## GaNi2Si (201) surface in P4/mbm
ML-RPBE results
H adsorption energy (RPBE): -0.18 eV

## AlAuK2 (0001) surface in R3m
ML-RPBE results
N adsorption energy (RPBE): 0.39 eV

## SnZn3Pt4 (201) surface in P4/mmm
ML-RPBE results
adsorption energy of CH3 calculated with the RPBE functional: 1.00 eV

## WGe in P213, (210) surface
an ML model of the study of adsorption in HSE06+D4 (starting from r2SCAN's structures) results
CO adsorption energy (HSE06+D4): -2.16 eV

## AlHf4Zr (111) surface in F-43m
ML-RPBE results
H adsorption energy (RPBE): -1.04 eV

## Fe4Pd in I4/mmm, (110) surface
ML-r2SCAN meta-GGA results
sulfur adsorption energy calculated with the r²SCAN functional: -2.56 eV

## calcium indium sulfide (011) surface in Fddd
ML-BEEF-vdW, on RPBE's structures results
BEEF-vdW nitrogen adsorption energy E_ads: 1.93 eV

## ZnGe2 (110) surface in I4/mcm
ML-r2SCAN meta-GGA results
CO adsorption energy (r2SCAN): -0.32 eV